Machine-learning estimates, not calculations

Q: What does estimated HSE06 give for a complex of C substituting for O and interstitial N in monoclinic ZrO2 (remark: shallow levels aren't counted)?
A: The +2/+1 charge-state transition energy above the VBM is 2.96 eV.

Task: estimate the ML-predicted HSE06 result for Be on Al's site next to Mg on Al's site in alpha-Al2O3.
Answer: energy released by the reaction Be_Al(+1) + Mg_Al(-1) → Be_Al–Mg_Al(0) 0.75 eV

Q: What does estimated HSE06 give for the Na_Hf-Sc_Hf pair in monoclinic HfO2 (remark: shallow levels aren't counted)?
A: The location of ε(-2/-4) above the valence band edge is 2.03 eV.

Q: What does ML-estimated HSE06 give for a single P atom replacing Y adjacent to the Cl_i defect in cubic Y2O3?
A: The complex binding energy for total charge +1 is 1.44 eV.

Task: estimate the ML-HSE06 result for Co occupying one C site paired with O at a site normally held by Si at nearest-neighbour distance in 4H-SiC (remark: shallow levels aren't counted).
Answer: ε(+2/+1) above the valence band maximum 0.49 eV

Task: estimate the surrogate HSE06 result for Br on N's site next to interstitial N in wurtzite AlN.
Answer: charge-neutral pair binding energy 2.81 eV

Q: What does ML-predicted r2SCAN give for Br_i, q = -1 in La2O3 (hexagonal)?
A: The migration energy is 0.9 eV.

Task: estimate the ML-estimated HSE06 result for a Be_i interstitial beside an aluminum atom occupying a zinc site in cubic ZnSe.
Answer: binding energy (positive if they attract) (Al_Zn(+1) + Be_i(0) → Al_Zn–Be_i(+1)) 0.23 eV

Q: What does surrogate HSE06 give for As on O's site next to Cl on O's site in β-Ga2O3?
A: The binding energy with the Fermi level at mid-gap is -0.06 eV.

Q: What does ML-predicted HSE06 give for Li on Be's site next to Sr on Be's site in wurtzite BeO (remark: shallow levels aren't counted)?
A: The transition level above valence band (+2/+1) is 0.05 eV.

Task: estimate the ML-HSE06 result for a complex of yttrium replacing a gallium atom and a vacant gallium site in wurtzite GaN.
Answer: binding energy of the complex formed via Y_Ga(0) + v_Ga(+1) → Y_Ga–v_Ga(+1) 0.46 eV

Task: estimate the estimated HSE06 result for the S_O-Sc_Si pair in α-quartz SiO2 (remark: shallow levels aren't counted).
Answer: ε(+3/+2) above the valence band maximum 0.94 eV

Q: What does estimated HSE06 give for a B_Si substitution paired with a zinc atom occupying a silicon site in beta-Si3N4 (P63/m)?
A: The energy lowering upon pairing, B_Si(0) + Zn_Si(-1) → B_Si–Zn_Si(-1) is 0.7 eV.

Task: estimate the estimated HSE06 result for C substituting for Hf and F at a site normally held by O side by side in zircon-type HfSiO4.
Answer: fixed-charge binding energy for C_Hf(0) + F_O(+1) → C_Hf–F_O(+1) 1.28 eV

Q: What does surrogate HSE06 give for the nearest-neighbour pair of one As atom in place of a host B atom and substitutional S on the As site in cubic BAs (remark: shallow levels aren't counted)?
A: The thermodynamic +1/-1 level above the valence band is 1.6 eV.

Q: What does estimated HSE06 give for the Br_As-Sr_Ga pair in zinc-blende GaAs?
A: The pair binding energy for a Fermi level at the conduction band's bottom is 0.69 eV.

Task: estimate the estimated HSE06 result for B at a Mg site next to a F interstitial in MgO (Fm-3m) (remark: shallow levels aren't counted).
Answer: thermodynamic charge transition level (+2/+1) from the valence band 0.35 eV

Q: What does surrogate r2SCAN give for interstitial Mn atoms in charge state +1 in Cu2O (Pn-3m) (cuprite)?
A: The activation energy for migration is 0.52 eV.

Q: What does estimated HSE06 give for Cl on the O site next to a Ni_i interstitial in wurtzite ZnO (P63mc)?
A: The charge-neutral pair binding energy is -0.01 eV.

Task: estimate the estimated HSE06 result for Ag on the In sublattice and Be occupying one In site on neighbouring sites in zinc-blende InP.
Answer: energy lowering upon pairing, Ag_In(-1) + Be_In(-1) → Ag_In–Be_In(-2) -0.1 eV

Q: What does surrogate HSE06 give for the Ga_N-V_O pair in Si2N2O (Cmc21) (remark: shallow levels aren't counted)?
A: The ε(+1/0) referenced to the valence band edge is 2.07 eV.

Q: What does estimated HSE06 give for a complex of F substituting for N and the N vacancy at nearest-neighbour separation in h-BN?
A: The binding energy (positive if they attract) (F_N(0) + v_N(0) → F_N–v_N(0)) is 1.25 eV.

Task: estimate the ML-predicted DFT-HSE06 result for a complex of palladium on a lattice site and a vanadium interstitial in silicon-I.
Answer: E_bind (energy released on pairing) for neutral pair from neutral constituents 1.6 eV

Q: What does surrogate HSE06 give for the 0 state of interstitially diffusing Se in YF3 (orthorhombic)?
A: The hopping barrier for long-range diffusion is 0.68 eV.

Task: estimate the ML-estimated HSE06 result for the nearest-neighbour pair of Si occupying one Sn site and a single Mn atom replacing Sn in litharge-type SnO (remark: shallow levels aren't counted).
Answer: ε(+1/0) referenced to the valence band edge 0.21 eV

Q: What does surrogate HSE06 give for interstitial Na and the Na_Hf substitutional defect side by side in HfZrO4 (Pc) (an ordered alloy) (remark: shallow levels aren't counted)?
A: The transition level for +2/+1 relative to the VBM is 0.58 eV.

Task: estimate the estimated r2SCAN result for O_Ag bound to a nearest-neighbour Ag vacancy in Ag (fcc).
Answer: diffusion barrier 0.47 eV

Task: estimate the ML-predicted HSE06 result for an extra, interstitial carbon atom next to a lithium interstitial in rutile GeO2 (P42/mnm) (remark: shallow levels aren't counted).
Answer: +2/+1 transition level relative to the CBM (downward) 1.43 eV

Task: estimate the ML-hybrid DFT (HSE06) result for Y on the Sr site next to an interstitial vanadium atom in tetragonal SrTiO3 (I4/mcm).
Answer: pairing energy (Y_Sr (q = +1) + vanadium_i (q = +2) -> (Y_Sr-vanadium_i) (q = +3), energy cost of separating the pair) 0 eV

Q: What does ML-estimated r2SCAN give for interstitially diffusing W, q = +1 in LiTaO3 (rhombohedral)?
A: The migration barrier is 1.81 eV.

Task: estimate the estimated HSE06 result for a gallium interstitial beside carbon substituting for gallium in zinc-blende GaSb.
Answer: complex binding energy with E_F at the conduction band's bottom 1.73 eV

Task: estimate the ML-predicted r2SCAN result for interstitial Y diffusion in Ge (Fd-3m) (diamond-cubic, charge +3).
Answer: migration barrier 1.23 eV